Surrogate-model predictions

estimated r2SCAN+rVV10 run on P63/mmc Nb2AlC(10-10) on Im-3m Nb(100) finished: work of separation = 3.24 J m⁻²
estimated r2SCAN+rVV10 run on Cmmm Ta5B6(010)/Pm-3n V3Si(110) finished: work of separation = 5.64 J m⁻²
estimated r2SCAN+rVV10 run on Fd-3m ScNi2(111) on P-3m1 CaZn2As2(0001) (remark: this method failed a lab check: work of separation) finished: work of separation = 2.26 J m⁻²
estimated r2SCAN+rVV10 run on Pbcn W2C(010) on P63/mmc Zr(10-10) finished: work of separation = 5.35 J m⁻²
estimated r2SCAN+rVV10 run on P63/mmc SrIn2P2(0001) on P-31m CaSb2O6(10-11) finished: work of separation = 1.69 J m⁻²
estimated r2SCAN+rVV10 run on I4/mcm Mo5Si3(101)/I4/mcm Mo5Ge3(101) finished: work of separation = 4.62 J m⁻²
estimated r2SCAN+rVV10 run on Pbcn FeAl3Si2(001)/P-6m2 ZrTe(10-10) finished: work of separation = 1.09 J m⁻²
estimated r2SCAN+rVV10 run on Fm-3m DyH2(111)/C2/m TaAs2(20-1) finished: work of separation = 2.06 J m⁻²
estimated r2SCAN+rVV10 run on Be(0001) bonded to MgCO3(10−14) (remark: this method failed a lab check: a work of adhesion's change between two substrates) finished: work of separation = 0.38 J m⁻²
estimated r2SCAN+rVV10 run on P-3m1 HfTe2(0001) on Cmcm LaRh(010) finished: work of separation = 1.02 J m⁻²
estimated r2SCAN+rVV10 run on I4/mcm Co2B(101) on Fd-3m Si(110) (remark: this method failed a lab check: work of separation) finished: work of separation = 3.78 J m⁻²
estimated r2SCAN+rVV10 run on P4mm BaTiO3(110)/Pbcm CaNb2O4(100) finished: work of separation = 1.14 J m⁻²
estimated r2SCAN+rVV10 run on R-3m CuInO2(01-12)/Fm-3m ScN(100) finished: work of separation = 1.96 J m⁻²
estimated r2SCAN+rVV10 run on P6/mmm TaB2(10-12) on Pm-3m LiTl(100) finished: work of separation = 2.29 J m⁻²
estimated r2SCAN+rVV10 run on K(110) bonded to La2SiO5(100) (remark: this method failed a lab check: a work of adhesion's change between two substrates) finished: work of separation = 0.56 J m⁻²
estimated r2SCAN+rVV10 run on P-6m2 WC(10-10)/Pm-3m ScPd3(100) finished: work of separation = 4.6 J m⁻²
estimated r2SCAN+rVV10 run on Cmcm ScGe2(010)/Pnma BaCO3(001) (remark: this method failed a lab check: work of separation) finished: work of separation = 0.68 J m⁻²
estimated r2SCAN+rVV10 run on Cmcm TlI(111)/Pnnm CaCl2(100) finished: work of separation = 0.24 J m⁻²
estimated r2SCAN+rVV10 run on R-3c LaCuO3(10-14)/P2_13 RhSi(110) finished: work of separation = 3.01 J m⁻²
estimated r2SCAN+rVV10 run on Pm-3m LaB6(111)/Fm-3m LaS(100) finished: work of separation = 1.13 J m⁻²
estimated r2SCAN+rVV10 run on Pm-3m TlCl(100)/Fm-3m RbF(100) finished: work of separation = 0.26 J m⁻²
estimated r2SCAN+rVV10 run on P6/mmm TaB2(10-11) on I4/mcm Hf2Si(101) finished: work of separation = 3.11 J m⁻²
estimated r2SCAN+rVV10 run on Ir(001) bonded to TeO2(101) (remark: this method failed a lab check: a work of adhesion's change between two substrates) finished: work of separation = 1.49 J m⁻²
estimated r2SCAN+rVV10 run on I4_1/amd Mo2N(101)/Fm-3m Xe(110) (remark: this method failed a lab check: work of separation) finished: work of separation = 0.33 J m⁻²
estimated r2SCAN+rVV10 run on Cmcm CrB(010)/Pm-3m LuPd(100) finished: work of separation = 3.97 J m⁻²
estimated r2SCAN+rVV10 run on TiN(001) bonded to Sc-terminated ScB2(0001) (remark: this method has passed no lab check, and failed one on pairs that react) finished: work of separation = 2.04 J m⁻²
estimated r2SCAN+rVV10 run on Pnma SrCaGe(001) on P41212 SiO2(101) finished: work of separation = 2.72 J m⁻²
estimated r2SCAN+rVV10 run on Fm-3m Cu(111)/Cmcm ScSi(010) finished: work of separation = 2.5 J m⁻²
estimated r2SCAN+rVV10 run on Pbam Ru5Si3(110)/Pm-3m KMgF3(110) (remark: this method failed a lab check: work of separation) finished: work of separation = 0.76 J m⁻²
estimated r2SCAN+rVV10 run on Im-3m W(111) on Pnma Ni2Ge(001) finished: work of separation = 5.36 J m⁻²
estimated r2SCAN+rVV10 run on P6_3/mmc Re(10-11)/Fm-3m Al(110) finished: work of separation = 4.23 J m⁻²
estimated r2SCAN+rVV10 run on Pm-3m ZrRu(111)/Pm-3m KZnF3(110) (remark: this method failed a lab check: work of separation) finished: work of separation = 1.92 J m⁻²